compound, space group, system, method, formation energy [eV]
InZnLaS₃, Pnma, "neutral S vacancy, S-rich conditions", ML-r²SCAN+rVV10, 3.3
HfS, Fm-3m, "neutral S vacancy, S-rich conditions", ML-DFT-r2SCAN, 2.4